Predictions of a model fitted to DFT for possibly hypothetical materials.

P21/c CaTiSiO5(100) on F-43m InAs(111)A by ML-r2SCAN+rVV10 with HSE06 band edges -> valence band offset of the film with respect to the substrate -4.1 eV
SrMg2N2(0001) on top of Cu2CdSnS4(001) by ML-r2SCAN+rVV10 with HSE06 band edges -> valence band offset of the film with respect to the substrate 0.3 eV
P-3m1 ZrS2(0001) on Fdd2 Au2O3(010) by ML-r2SCAN+rVV10 with HSE06 band edges -> valence band offset of the film with respect to the substrate 0.2 eV
BeSe(110) on top of CuGaS2(101) by ML-r2SCAN+rVV10 with HSE06 band edges -> valence band offset of the film with respect to the substrate -0.5 eV
tetragonal BaTiO3(100) on top of CaMg2Sb2(0001) by ML-r2SCAN+rVV10 with HSE06 band edges -> valence band offset of the film with respect to the substrate -3.4 eV
I41/a BaAu2O4(100) on P42/mnm MnF2(110) by ML-r2SCAN+rVV10 with HSE06 band edges -> valence band offset of the film with respect to the substrate 0.1 eV
GaSb(110) on top of YAlO3(001) by ML-r2SCAN+rVV10 with HSE06 band edges -> valence band offset of the film with respect to the substrate 3.9 eV
hexagonal ZnS(10-10) [4H polytype] on top of Li2S(111) by ML-r2SCAN+rVV10 with HSE06 band edges -> valence band offset of the film with respect to the substrate 0.1 eV
PbS(100) on top of CuRhO2(01-12) by ML-r2SCAN+rVV10 with HSE06 band edges -> valence band offset of the film with respect to the substrate 0.6 eV
BaO(100) on top of K2HgO2(001), lattice match 2 by ML-r2SCAN+rVV10 with HSE06 band edges -> valence band offset of the film with respect to the substrate 1.0 eV
NaCl(100) on top of FeAs2(010) by ML-r2SCAN+rVV10 with HSE06 band edges -> valence band offset of the film with respect to the substrate -2.1 eV
HfO2(010) [Pbca] on top of CdCN2(01-12) by ML-r2SCAN+rVV10 with HSE06 band edges -> valence band offset of the film with respect to the substrate -1.6 eV
tetragonal HfO2(101) on top of Sr2Nb2O7(010) by ML-r2SCAN+rVV10 with HSE06 band edges -> valence band offset of the film with respect to the substrate 0.5 eV
Fddd RuAl2(111) on Pmc21 ScAlN2(010) [wurtzite (10-10)], fit 2 by ML-r2SCAN+rVV10 with HSE06 band edges -> valence band offset of the film with respect to the substrate 2.9 eV
PtO2(100) on top of LuNbO4(010) by ML-r2SCAN+rVV10 with HSE06 band edges -> valence band offset of the film with respect to the substrate 1.5 eV
NaCl(100) on top of Ba2NF(01-12), lattice match 2 by ML-r2SCAN+rVV10 with HSE06 band edges -> valence band offset of the film with respect to the substrate -4.5 eV